At the ML-DFT-r2SCAN level, CdSc4N3 in P63/mmc shows a resistivity at 300 K of 28 μΩ cm.
At the ML-DFT-r2SCAN level, Ru₃Sn₂Bi intermetallic in P6̄2m, #189 shows a resistivity at 300 K of 24 μΩ cm.
At the ML-DFT-PBEsol level, U₄Tl₄FeCo₃S₉O₃ in P4mm, #99 shows a resistivity at 300 K of 118 μΩ cm.
At the ML-DFT-PBEsol level, Ni₇As₄ (nickel arsenide) in C2/m, #12 shows a resistivity at 300 K of 42 μΩ cm.
At the ML-PBEsol + SOC level, EuAu₃P (europium gold phosphide) in P4/nmm, #129 shows a resistivity at 300 K of 45 μΩ cm.
According to ML-PBEsol + SOC, V₃Ga₂N (vanadium gallium nitride) in P4₁32, #213 has a resistivity at 300 K of 97 μΩ cm.
At the ML-DFT-r2SCAN level, DyTi3Mn2Si14Ru in R3 shows a resistivity at 300 K of 67 μΩ cm.
According to ML-DFT-PBEsol, LaRh intermetallic in Pm3̄m, #221 has a resistivity at 300 K of 18 μΩ cm.
At the ML-DFT-r2SCAN level, Zr₂Be₂C₃ (zirconium beryllium carbide) in R3̄m, #166 shows a resistivity at 300 K of 17 μΩ cm.
At the ML-DFT-r2SCAN level, NdNiIn₂ intermetallic in Cmcm, #63 shows a resistivity at 300 K of 38 μΩ cm.
At the ML-DFT-r2SCAN level, Ti₉AlFe₃Hg₃N₈ in P4̄2m, #111 shows a resistivity at 300 K of 39 μΩ cm.
At the ML-DFT-r2SCAN level, Ti₄ReW intermetallic in Cmm2, #35 shows a resistivity at 300 K of 59 μΩ cm.